Surrogate-model predictions

4H-silicon carbide in P6_3mc, complex formed by a Pd atom occupying a C lattice site and a S atom occupying a Si lattice site (PdC–SSi) by surrogate HSE -> binding energy for Pd_C⁻¹ + S_Si⁰ → (Pd_C-S_Si)⁻¹ (positive means attraction) 2.36 eV
alpha-alumina in R-3c, complex formed by a Ti atom occupying an Al lattice site and the Ni interstitial (Ti_Al–Ni_i) by ML-predicted HSE -> binding energy for Ti_Al⁺¹ + Ni_i⁺³ → (Ti_Al-Ni_i)⁺⁴ (positive means attraction) -1.48 eV
quartz (silica) in P3_221, complex formed by a N atom occupying an O lattice site and a Zn atom occupying a Si lattice site (NO–ZnSi) by ML-HSE -> binding energy for N_O⁰ + Zn_Si⁻² → (N_O-Zn_Si)⁻² (positive means attraction) 0.02 eV
HfO2 in Pca21, W on Hf's site next to W on Hf's site by estimated HSE -> binding energy for W_Hf⁺² + W_Hf⁺² → (W_Hf-W_Hf)⁺⁴ (positive means attraction) -0.26 eV
cubic Y2O3 in Ia-3, C on Y's site next to Hf on Y's site by estimated HSE -> binding energy for C_Y⁻³ + Hf_Y⁺¹ → (C_Y-Hf_Y)⁻² (positive means attraction) 1.36 eV
beta-gallium oxide in C2/m, complex formed by an I atom occupying an O lattice site and a Sn atom occupying a Ga lattice site (IO–SnGa) by ML-predicted HSE -> binding energy for Fermi level at the host's own trapped hole's level (positive means attraction) -1.36 eV
monoclinic ZrO2 in P21/c, vacancy of O next to a vacancy of O by surrogate HSE -> binding energy for Va_O⁻¹ + Va_O⁻¹ → (Va_O-Va_O)⁻² (positive means attraction) 0.21 eV
2H-tungsten diselenide, complex formed by a Sb atom occupying a W lattice site and the Cr interstitial (Sb_W–Cr_i) by ML-HSE -> binding energy for neutral pair from neutral constituents (positive means attraction) 1.79 eV
hexagonal lanthanum oxide, complex formed by a Ga atom occupying a La lattice site and a vacant O site (GaLa–VO) by ML-HSE -> binding energy for Ga_La⁰ + Va_O⁺² → (Ga_La-Va_O)⁺² (positive means attraction) 0.61 eV
CuAu-I ordered GaInAs2, complex formed by a Cd atom occupying an In lattice site and a Ge atom occupying an In lattice site (CdIn–GeIn), an ordered alloy by ML-HSE -> binding energy for Cd_In⁻¹ + Ge_In⁺¹ → (Cd_In-Ge_In)⁰ (positive means attraction) 0.27 eV
wurtzite AlN in P63mc, Sn on Al's site next to a vacancy of Al by estimated HSE -> binding energy for Sn_Al⁺¹ + Va_Al⁻¹ → (Sn_Al-Va_Al)⁰ (positive means attraction) 1.05 eV
bixbyite indium oxide in Ia-3, complex formed by a Hf atom occupying an In lattice site and the Mn interstitial (Hf_In–Mn_i) by ML-estimated HSE -> binding energy for Fermi energy at mid-gap (positive means attraction) -0.74 eV
h-BN in P63/mmc, Al on B's site next to Zr on B's site by surrogate HSE -> binding energy for Al_B⁰ + Zr_B⁰ → (Al_B-Zr_B)⁰ (positive means attraction) 0.58 eV
silicon (Si), complex formed by a monovacancy and the Co interstitial (Va_Si–Co_i) by ML-predicted HSE -> binding energy for Va_Si⁰ + Co_i⁺¹ → (Va_Si-Co_i)⁺¹ (positive means attraction) 1.15 eV
tetragonal germanium dioxide, complex formed by a F atom occupying an O lattice site and a Te atom occupying an O lattice site (FO–TeO) by surrogate HSE -> binding energy for Fermi energy at mid-gap (positive means attraction) 0.42 eV
gallium nitride (GaN), complex formed by a C atom occupying a N lattice site and the Na interstitial (C_N–Na_i) by ML-HSE -> binding energy for C_N⁻¹ + Na_i⁺¹ → (C_N-Na_i)⁰ (positive means attraction) 0.65 eV